Learned estimates of DFT results for materials that may not exist:

When orthorhombic GaBeSiP3 [Pccm, No. 49] is calculated with ML-r2SCAN meta-GGA, the max. phononic bandgap width is 33 1/cm.

When triclinic CuCo2P2O8 [P-1, No. 2] is calculated with ML-r²SCAN+U, the max. phononic bandgap width is 248 1/cm.